{"formula": "BaCdTe2(10-11) surface", "sg": "P3m1", "case": "from the bulk band edges", "xc": "ML-r2SCAN+rVV10", "E_vac − E_VBM [eV]": 4.87}
{"formula": "dicesium trisulfide (Cs2S3)", "sg": "Fmmm", "xc": "ML-DFT (r2SCAN)", "r2SCAN-calculated ε_inf": 3.38}